compound & space group & system & theory & remark & result \\
\hline
AgBa$_{8}$Pd$_{5}$ & I$\bar{4}$ & Pd–Ag exchange defect, charge: 0 & ML-r2SCAN & - & formation energy of a pair of neighbouring anti-site defects 0.01 eV \\
copper(100)/1L-InSe junction & - & - & ML-r2SCAN+rVV10 & - & unrelaxed separation energy per unit area 0.85 J/m^2 \\
LaInO$_{3}$ (lanthanum indate) & Pnma & - & ML-r2SCAN & - & r2SCAN high-frequency relative permittivity 4.51 \\
V$_{3}$Rh/InGaP$_{2}$(110) & - & - & ML-r2SCAN & - & interface energy per unit area 0.53 J/m^2 \\
Al$_{4}$Ca$_{3}$Se$_{10}$Zn & Pca2$_{1}$ & (010) face & ML-r2SCAN & - & ionization potential (IP) 5.82 eV \\
Mn$_{3}$Pb$_{4}$Pt$_{4}$Ti & Pmm2 & (010) face & ML-r2SCAN+rVV10 & - & work function 4.19 eV \\
CdMgTe$_{2}$ & Cm & - & ML-r2SCAN and r2SCAN+rVV10 & - & static dielectric constant ε$_{0}$ 8.6 \\
Ti (titanium) & P6$_{3}$/mmc & silicon dissolved at low concentration & ML-r2SCAN & - & heat of solution with respect to the pure elemental solute -1.37 eV \\
AlB2-type yttrium disilicide (10$\bar{1}$0) grown on cubic zirconium nitride (100) & - & - & ML-r2SCAN+rVV10 & this method failed a lab check & work of separation (WoS) 1.71 J/m^2 \\
BaO$_{6}$Ra$_{2}$Te & P2$_{1}$/c & (011) face & ML-r2SCAN+rVV10 & - & ionization potential (IP) 3.39 eV \\
SnSr$_{2}$ & Pnma & vanadium on the Sr site & ML-r2SCAN with HSE06 band edges & further charges may be stable & (0/-1) CTL above the VBM 0.54 eV \\
calcium stannate/Ca$_{0.5}$Pb$_{0.5}$SnO$_{3}$ interface, strained to LaAl$_{0.75}$Sc$_{0.25}$O$_{3}$ (001) & - & - & an ML model of a dielectric-dependent hybrid + spin-orbit coupling & this method failed a lab check & conduction-band edge of Ca$_{0.5}$Pb$_{0.5}$SnO$_{3}$ above that of CaSnO$_{3}$ -0.11 eV \\
Cl$_{6}$In$_{8}$S$_{5}$Se & Cm & (010) face, from the bulk band edges & ML-r2SCAN+rVV10 & - & ionization potential (IP) 6.37 eV \\
As$_{4}$Mg & P4$_{1}$2$_{1}$2 & C on the As site (CAs) & ML-r2SCAN with HSE06 band edges & further charges may be stable & (0/-1) CTL above the VBM 0.48 eV \\
R-3m B6As(10-11) on F-43m AlSb(100) & - & - & ML-r2SCAN+rVV10 with HSE06 band edges & - & valence-band edge of B$_{6}$As above that of AlSb -1.25 eV \\
Ba$_{3}$BrH$_{5}$ & Cmcm & (001) face & ML-r2SCAN & - & ionization potential (IP) 4.55 eV \\
Ba$_{8}$S$_{19}$V$_{6}$ & Pmmm & - & ML-HSE06 & - & estimated band-gap energy 1.00 eV \\
Cu$_{2}$CdSnS$_{4}$ (copper cadmium tin sulfide) & Pm & (001) face & ML-r2SCAN+rVV10 & - & specific surface energy 0.43 J/m^2 \\
MgAg/aluminum arsenide (001) & - & - & ML-r2SCAN with HSE06 band edges & this method failed a lab check & E$_{c}$ − E$_{F}$ at the interface 0.81 eV \\
Fe$_{4}$Mg$_{2}$Mo$_{7}$O$_{29}$ & Pbcn & (011) face & ML-r2SCAN+U+rVV10 & - & specific surface energy 0.61 J/m^2 \\
La0.5Bi0.5ScO3/La0.5Y0.5ScO3 on Sr0.5Ca0.5HfO3(001) & - & - & an ML model of a dielectric-dependent hybrid + spin-orbit coupling & this method failed a lab check & valence-band edge of La$_{0.5}$Bi$_{0.5}$ScO$_{3}$ above that of La$_{0.5}$Y$_{0.5}$ScO$_{3}$ 0.74 eV \\
cobalt disilicide (111)/1L-GaTe junction & - & - & ML-r2SCAN+rVV10 & - & unrelaxed separation energy per unit area 0.33 J/m^2 \\
MnNb$_{6}$W & I4/mmm & - & ML-r2SCAN, quasi-harmonic to first order & - & r2SCAN-calculated average linear thermal expansivity at T = 300 K 7.0 ppm/°C \\
a-SiO$_{2}$/a-HfO$_{2}$ heterostructure with a ternary oxide interlayer of 75 cation% Nd and 25 cation% Dy & - & - & ML-r2SCAN & a learned potential made the glass; this method failed a lab check; the HfO2 is largely crystalline & V$_{t}$ shift -0.538 V \\